These calculated values have been blurred a little, so none is exact

[approximate HSE06] m-zirconia, interstitial H complexed with a Nb-on-Zr substitution: (0/-1) defect level above the top of the valence band = 4.16 eV
[approximate HSE06] silicon, substitutional Se complexed with substitutional Sb: (+1/0) defect level above the top of the valence band = 0.88 eV